Estimates, from a fitted model

Columns: ML-estimated thermal conductivity k [W/(m K)]; ML-estimated volume modulus [GPa]
TlCe(WO₄)₂: 1.79, 90
SnSe₀.₉O₀.₁: 1.00, 34
GdSi2: 24.0, 90
Cs₃BaTe₂F₁₃: 0.57, 18
P₂TeO₇: 2.44, 40
NaGdTe₂: 1.42, 30
GdBrTeO₄: 2.40, 63
Pr₀.₀₀₁Mg₀.₉₉₉MoO₄: 2.69, 80